formula & space group & system & method & result \\
\hline
Cs₂BiSb (1 1 0) surface & P2₁2₁2₁, No. 19 & - & ML-RPBE & O adsorption energy (RPBE) 0.3 eV \\
CoMo₂Ir₂Ru₂Rh (0 1 0) surface & F222, No. 22 & - & ML-RPBE & N adsorption energy (RPBE) -0.9 eV \\
GaC₂₃ (1 0 0) surface & Pm3̄n, No. 223 & - & ML-r²SCAN & oxygen adsorption energy calculated with the r²SCAN functional -0.6 eV \\
Nd3Sc3AlNi2 & C2 & (100) surface & ML-RPBE & N adsorption energy (RPBE) -2.3 eV \\